Estimates from a network trained on simulations for known or invented materials

Mg2ZnCdS4 (I-4) by ML-r2SCAN+rVV10 => predicted band-gap energy 2.98 eV